| formula | space group | case | functional | remark | result |
|---|---|---|---|---|---|
| Y2NiSiO6(010) slab | No. 62 | - | ML-r2SCAN | - | valence band maximum below the vacuum level 5.15 eV |
| ZnTl2 | I4/mmm | (001) surface | ML-r2SCAN | - | work function Φ 3.61 eV |
| amorphous Al45Ta31La15Ga9 oxynitride with 46% N | - | - | ML-r2SCAN+rVV10 | a learned potential made the glass | ΔE_form -2.29 eV per atom |
| non-crystalline Ge11Se43Te46 | - | - | ML-r2SCAN with HSE06's shift | a learned potential made the glass; this method failed a lab check | estimated Eg (Tauc) 0.85 eV |
| non-crystalline 83.3HfO2–12.5GeO2–4.2La2O3 (mol%) | - | - | ML-r2SCAN with HSE06's shift | a learned potential made the glass; this method failed a lab check | estimated Eg (Tauc) 5.41 eV |
| Cmcm SrSn(010) on P42/mmc PtS(110), fit 2 | - | - | ML-r2SCAN+rVV10 | this method failed a lab check | work of interfacial separation 1.71 J/m² |
| BaAl4Cd2TeO12 | No. 1 | - | ML-r2SCAN | - | mh* 6.3 m_e |
| V2B(112) slab | No. 87 | - | ML-r2SCAN | - | work function Φ 3.59 eV |